Output of a DFT surrogate for real and hypothetical materials

ML-r²SCAN+rVV10 run on YAuF6 in P4/ncc finished: mean electron mass = 4 m_e
ML-r²SCAN+rVV10 run on amorphous Si0.54Te0.35Se0.11 (remark: a learned potential made the glass) finished: formation energy = 0.0 eV/atom
ML-r²SCAN+rVV10 with HSE06 band edges run on single-layer MoTe2 supported on VS2 (remark: this method failed a lab check) finished: electron barrier = 1.3 eV
ML-DFT (r2SCAN) run on Fe2CoRh in Cmcm finished: phonon-limited resistivity at 300 K = 9 μΩ cm
ML-DFT (r2SCAN) run on RbO3 (rubidium ozonide) in I4/mcm (remark: without LO-TO splitting) finished: top optical phonon = 1103 cm-1
ML-r²SCAN+rVV10 run on Fr2SnI6 in Fm-3m finished: mean electron mass = 0.26 m_e
ML-DFT (r2SCAN) run on Sr3V2O3Se4 in P63, 300 K finished: isotopically pure lattice thermal conductivity = 1.1 W/(m K)
ML-r²SCAN+rVV10 run on amorphous Hf0.67Zr0.29La0.04O1.98 (remark: a learned potential made the glass) finished: density = 8.2 g/cm³